# Machine-learning estimates for materials that may not exist

- SrCo3 (R-3m): ML-r²SCAN lowest unscreened intraband plasma energy over electric-field directions 1.46 eV
- tetragonal Mo2Rh5GaB2 (P4/mbm): ML-r²SCAN interband ε_2 averaged over 800–2500 nm 42.6